Estimates, from a fitted model

For each compound: ML-estimated volume per atom [Å³]; ML-estimated melting point [K]; ML-estimated enthalpy of formation [eV/atom]; ML-estimated total thermal conductivity [W/(m K)]
BMoNdSe₆ = 24.1, 1200, -0.81, 1.3
sodium aluminum nitride Na₃AlN₂ = 13.73, 1200, -0.61, 4.2
Zn₃P₂Se₁₀H₈C₆ = 18.28, 620, -0.07, 1.8
cesium titanium tin iodide Cs₂Ti₀.₈Sn₀.₂I₆ = 43.1, 760, -1.26, 0.35
TbAlBi intermetallic = 25.6, 1500, -0.70, 10
Gd₂In₆Si₄Au = 23.0, 1000, -0.37, 16
RuLaSeO = 18.50, 1700, -2.05, 3.9
orthorhombic scandium yttrium aluminum germanide Sc₀.₂Y₀.₈AlGe (space group Cmcm) = 19.83, 1600, -0.69, 19